Within ML-DFT-r2SCAN, La3Ir2Ag4 (space group P-4, no. 81) is found to have an imaginary dielectric function ε2(633 nm) of 19.9.
Ta2Ni3Sn (space group R-3m, no. 166) was studied in ML-DFT-r2SCAN, where its imaginary dielectric function ε2(633 nm) equals 20.0.
Ti3V2In3 (space group P31m, no. 157) was studied in ML-DFT-r2SCAN, where its imaginary dielectric function ε2(633 nm) equals 24.6.
Ti5Tc4Co2 (space group Cmcm, no. 63) was studied in ML-DFT-r2SCAN, where its imaginary dielectric function ε2(633 nm) equals 30.8.
Within ML-DFT-r2SCAN, Sc4NS5 (space group C2/m) is found to have an imaginary dielectric function ε2(633 nm) of 2.6.
Within ML-DFT-r2SCAN, CaLuNi4In2 (space group Pmm2, no. 25) is found to have an imaginary dielectric function ε2(633 nm) of 15.7.
Within ML-DFT-r2SCAN, YZr4N6 (space group Cmcm, no. 63) is found to have an imaginary dielectric function ε2(633 nm) of 1.4.
Within ML-DFT-r2SCAN, Ce6O23Nb (space group Fm-3m, no. 225) is found to have an imaginary dielectric function ε2(633 nm) of 0.2.
Within ML-DFT-r2SCAN, Ba3Ga2Si14Ru3Pt5 (space group P-4m2, no. 115) is found to have an imaginary dielectric function ε2(633 nm) of 17.5.
Within ML-DFT-r2SCAN, SrLaMn4Si2 (space group P-6m2, no. 187) is found to have an imaginary dielectric function ε2(633 nm) of 14.8.
Within ML-DFT-r2SCAN, Ca5Zn5Co3Ge5Ir2 (space group P4/mmm, no. 123) is found to have an imaginary dielectric function ε2(633 nm) of 17.7.
Y3Co2Cu4 (space group C2/m) was studied in ML-DFT-r2SCAN, where its imaginary dielectric function ε2(633 nm) equals 20.0.
LiGa6Cu2PN2 (space group I-4m2, no. 119) was studied in ML-DFT-r2SCAN, where its imaginary dielectric function ε2(633 nm) equals 13.5.
Within ML-r2SCAN+rVV10, La4Pd3Sn (space group Pmm2, no. 25) is found to have an imaginary dielectric function ε2(633 nm) of 15.4.
Y17Mg9Ga13Co4Cu3Rh3 (space group P-6) was studied in ML-DFT-r2SCAN, where its imaginary dielectric function ε2(633 nm) equals 20.5.
Within ML-DFT-r2SCAN, CaMgPt2In (space group I-4m2, no. 119) is found to have an imaginary dielectric function ε2(633 nm) of 11.2.